Estimates, from a fitted model

ML-estimated unit-cell parameter a [Å]
cubic TiN$_2$ (titanium nitride) (Pa-3) = 4.457
tetragonal LiClF$_4$ (I4/mcm) = 6.055
tetragonal BaBi$_2$O$_4$ (barium bismuth oxide) (P4$_2$/mbc) = 8.51
GdCo2Ga2 (I4/mmm) = 3.922
cubic (CH(OH$_2$)$_2$)$_2$SnI$_6$ (Fm-3m) = 9.72
tetragonal Zr$_{0.27}$Ti$_{0.73}$PbO$_3$ (zirconium titanium lead oxide) (P4mm) = 3.863
hexagonal YbCuAs (ytterbium copper arsenide) (P6$_3$/mmc) = 4.155
cubic GdNi$_3$C$_{0.68}$Ga$_{0.32}$ (Pm-3m) = 4.579
tetragonal TiRh$_2$Se$_2$ (titanium rhodium selenide) (I4/mmm) = 4.274
cubic Dy$_3$Sr$_2$Si$_3$O$_{12}$ (Ia-3d) = 9.74
hexagonal KCrI$_3$ (potassium chromium iodide) (P6$_3$cm) = 9.51
Pr2In2Pb (P4/mbm) = 8.09
tetragonal Nb$_3$Co$_5$B$_2$ (niobium cobalt boride) (P4/mbm) = 7.70
hexagonal Ca$_3$GdRu$_2$O$_9$ (calcium gadolinium ruthenium oxide) (P6$_3$/mmc) = 6.91
trigonal FeScTeO$_6$ (P-3) = 4.900
rhombohedral BaCs$_2$Se$_2$O$_8$ (R-3m) = 5.895
tetragonal NdCuP$_2$ (neodymium copper phosphide) (P4/nmm) = 3.884
cubic BaTi$_{0.96}$Nb$_{0.04}$H$_{0.1}$O$_{2.82}$ (Pm-3m) = 4.131
hexagonal Ni$_{12}$P$_7$S$_2$ (P-6) = 8.46
Ta3In12F (P4/mnc) = 7.37
cubic RbPTeO$_6$ (Fd-3m) = 10.55
cubic LuInPt intermetallic (F-43m) = 7.44
PbH8F4Br4 (P-421c) = 8.28
tetragonal YCaLaBaO$_5$ (P4bm) = 7.07